# Neural-network predictions for real and hypothetical materials (not first-principles results)

Cr$_2$IrPt (I$\bar{4}$m2) / ML-r²SCAN / σ$_{abs}$/V for a small spherical nanoparticle in water at λ = 400–700 nm 9.0 μm²/μm³
ordered Sr$_{0.75}$Ca$_{0.25}$ThO$_3$ (Pm) / ML-r²SCAN / birefringence magnitude 0.03
Ni$_2$O$_5$Sc$_2$ (R32) / ML-r2SCAN+U / spontaneous magnetization 0.00 T
BiGaIn$_2$ (P4/nmm) / ML-r2SCAN+rVV10 / real part of the dielectric constant at a wavelength of 633 nm -33